Estimates, from a fitted model

OK so Sr$_{0.96}$Ba$_{0.04}$Ni$_2$As$_2$O$_8$ has an ML-estimated static dielectric constant of 10.5.
Per our discussion, CaHBr$_3$O$_9$ has an ML-estimated static dielectric constant of 6.3.